The following values are all machine-learning estimates of the named functional's results, rather than calculations or measurements. Some random noise has been added.

ML-r2SCAN+rVV10 predicts the work of separation after relaxation for Zr-ended ZrB2(0001) (aluminium diboride structure) coated with Ce(001), with 4.8 N atoms per square nanometre at the boundary (remark: this method has passed no lab check, and failed one on pairs that react) to be about 3.12 J/m².
Method: ML-r2SCAN; property: segregation energy (final minus initial energy as the dopant leaves the semiconductor interior for the best interface site); structure: one H atom in an interstitial position placed at the NiAs2-on-Si(001) interface (remark: an idealized interface); value: -1.3 eV.
What does ML-r2SCAN give for the relaxed separation energy per unit area of the interface between Ag(001) and rutile-type MgF2(110) containing an amount of H equivalent to 1 ML (remark: not checked against measurements)? 0.06 J/m2.
ML-HSE06 incremental interstitial binding energy for the defect in Si made by adding an interstitial Ti atom to a vacancy with three Bi on neighbouring lattice sites (remark: all defects neutral): about 1.33 eV.
Entry for an interface between Rh and Si(111) containing the N_i defect (remark: an idealized interface): ML-r2SCAN best-site segregation energy (interface minus semiconductor interior) = about -2.04 eV.
